Estimated by a model fitted to DFT

| compound | space group | system | method | result |
|---|---|---|---|---|
| HfZrO4 | Pc | P on Zr's site next to interstitial O, an ordered alloy | ML-HSE06 | pair binding energy (positive means attraction) for neutral pair from neutral constituents 2.67 eV |
| cubic diamond (C) | - | (Au_C–C_i) defect complex | ML-HSE06 | pair binding energy (positive means attraction) for (Au_C-C_i)[-] formed from Au_C[-] + C_i[0] 4.15 eV |
| monoclinic ZrO2 | - | (Mo_Zr–N_O) defect complex | ML-predicted HSE06 | pair binding energy (positive means attraction) for (Mo_Zr-N_O)[+] formed from Mo_Zr[2+] + N_O[-] 1.26 eV |
| bixbyite In2O3 | - | (Al_In–Li_i) defect complex | ML-estimated HSE06 | pair binding energy (positive means attraction) for Fermi energy at mid-gap 0.2 eV |
| monoclinic HfO2 | P21/c | (Li_Hf–Nb_Hf) defect complex | ML-predicted HSE06 | pair binding energy (positive means attraction) for neutral pair from neutral constituents 3.09 eV |
| MgO | - | (Se_O–Sr_Mg) defect complex | ML-predicted HSE06 | pair binding energy (positive means attraction) for (Se_O-Sr_Mg)[2+] formed from Se_O[2+] + Sr_Mg[0] 0.44 eV |
| alpha-SnO | P4/nmm | (F_O–Si_Sn) defect complex | ML-HSE06 | pair binding energy (positive means attraction) for Fermi energy at the conduction band edge 0.08 eV |
| cubic BAs | - | (As_B–Nb_B) defect complex | surrogate HSE06 | pair binding energy (positive means attraction) for Fermi energy at mid-gap 0.18 eV |